Surrogate-model predictions

## quartz (silica) (P3221), rhenium–beryllium defect pair (Re_Si–Be_Si)
ML-estimated HSE results
association energy for Be_Si⁻ + Re_Si⁺ → (Be_Si–Re_Si)⁰ (energy cost of separating the pair): 2.81 eV

## corundum alumina (R-3c), migration of the Se_O–Vac_O pair, charge state 0
ML-estimated HSE results
migration barrier: 4.98 eV

## orthorhombic disilicon dinitride oxide (Cmc21), vacancy–nitrogen defect pair (Vac_N–N_O)
ML-predicted HSE results
remark: shallow levels aren't counted
(-/2-) defect level below the bottom of the conduction band: 2.32 eV

## hexagonal germanium dioxide, hafnium–beryllium defect pair (Hf_Ge–Be_Ge)
estimated HSE results
remark: shallow levels aren't counted
(0/-) defect level below the bottom of the conduction band: 2.88 eV